Machine-learning estimates for known or invented materials (not simulated directly).

orthorhombic TiNi5Pt3Rh2 [Pmma] / ML-r2SCAN (remark: without LO-TO splitting) / ω_max(Γ): 277 1/cm
Si-Al-La-Y-O glass (cation ratio Si:Al:La:Y = 61:21:12:6) / an ML model of a learned potential / mass density ρm: 3.01 g/cm^3
a-SiO2/a-HfO2 heterostructure with a ternary oxide interlayer of 50 cation% Gd and 50 cation% In / ML-r2SCAN (remark: a learned potential made the glass; this method failed a lab check; the HfO2 is largely crystalline) / threshold-voltage change (ΔVTH): -0.289 V
rhombohedral Ba3Cr2N6 [R-3c] / ML-r2SCAN (remark: without LO-TO splitting) / ω_max(Γ): 941 1/cm
Nb2VAlF8 [P6/mmm] / ML-r2SCAN / modulus of elasticity in shear: 31.8 GPa
Ag3RuO4 [P-1] / ML-r²SCAN, quasi-harmonic to first order / αV/3 at 300 K (r2SCAN): 9.0 ppm/°C
CoO2 [Pa-3], Co migration by the vacancy mechanism, charge: 2, path: the easiest / ML-HSE06 on a learned potential's paths / E_mig: 2.78 eV
tetragonal FeGe3 [P4_2/mnm] / ML-PBEsol / electrical resistivity at 300 K: 78 μΩ-cm
Ga3Sr on amorphous SiO2 / ML-r2SCAN (remark: a learned potential made the glass; this method failed a lab check) / metal gate effective work function: 3.04 eV
ZrBi/AlN(0001) / ML-r2SCAN / interfacial energy: 1.82 J/m²
lanthanum-carbon glass (97 at.% La and 3 at.% C, 2.230 g/cm3) / ML-r²SCAN+rVV10 (remark: a learned potential made the glass) / energy of formation: 0.08 eV per atom
RbCdBr3 [Pnma], Cd on Rb's site / ML-HSE06 (remark: further charges may be stable) / charge-state transition level (+/0) referenced to the VBM: 3.04 eV
PdTe2 contact to 1L SnS2 / ML-r²SCAN+rVV10 / work of separation without relaxation: 0.24 J/m²
orthorhombic LiSrBiMoO6 [Pna2_1] / ML-HSE06 / estimated energy band gap: 4.23 eV
Mo2C on ZnO(0001) / ML-r2SCAN / interfacial energy: 0.29 J/m²
orthorhombic RbYMgTe3 [Cmcm], (1 3 0)-oriented surface, from the bulk band edges / ML-r²SCAN+rVV10 / E_vac − E_VBM: 4.78 eV